Wherever a method is named below, the value is a machine-learned estimate of what it would give, not a calculation or measurement. Some random noise has been added.

If you need the binding energy (positive if bound) for neutral pair from neutral constituents for the zirconium–molybdenum complex (Zr<sub>Al</sub>–Mo<sub>i</sub>) in AlN, ML-estimated HSE06 hybrid DFT gives 0.9 eV.
The pair binding energy (neutral pair from neutral constituents, > 0 is attractive) that ML-estimated HSE06 hybrid DFT assigns to a pair made of silver at an interstitial site and a lanthanum dopant on an indium site in bixbyite In2O3 (Ia-3) is 0.52 eV.
Using ML-estimated HSE06 hybrid DFT, we find that the binding energy Eb for neutral pair from neutral constituents (positive if bound) for a chromium interstitial defect paired with a titanium interstitial defect (Cr_i–Ti_i) in ZrSiO4 (I41/amd) is 1.0 eV.
Modelling the (Bi_O + Cl_O) complex in zircon-type ZrSiO4 with ML-estimated HSE06 hybrid DFT, one finds that the pair binding energy (> 0 is attractive) for neutral pair from neutral constituents is 3.6 eV.
When P on O's site next to interstitial Na in monoclinic ZrO2 (P21/c) is treated with ML-estimated HSE06 hybrid DFT, the binding energy of the complex (neutral pair from neutral constituents, energy released on pairing) is 2.7 eV.
